Surrogate-model predictions

According to estimated r²SCAN+rVV10, YGa$_2$(0001) (P6/mmm) deposited on Lu$_2$Ti$_2$O$_7$(110) (Fd-3m) (remark: this method failed a lab check: work of separation) has a work of separation of 1.67 J/m².
According to estimated r²SCAN+rVV10, Pnma PtSi(101) on I4/mmm Sr4As2O(101) (remark: this method failed a lab check: work of separation) has a work of separation of 1.55 J/m².
According to estimated r²SCAN+rVV10, Im-3m Na(100) on Pm-3m NdB6(111) has a work of separation of 0.82 J/m².
According to estimated r²SCAN+rVV10, GaP(110) (F-43m) deposited on GeSe(001) (Pnma) has a work of separation of 0.49 J/m².
According to estimated r²SCAN+rVV10, YGa$_2$(10-11) (P6/mmm) deposited on CoPt(001) (P4/mmm) has a work of separation of 3.68 J/m².
According to estimated r²SCAN+rVV10, Sc$_2$C(0001) (P-3m1) deposited on Ag(110) (Fm-3m) has a work of separation of 2.6 J/m².
According to estimated r²SCAN+rVV10, Immm V3B4(112) on Pmmn Cu3Al(001) has a work of separation of 3.16 J/m².
According to estimated r²SCAN+rVV10, Pt$_3$Si(11-1) (C2/m) deposited on Zn(0001) (P6$_3$/mmc) has a work of separation of 2.48 J/m².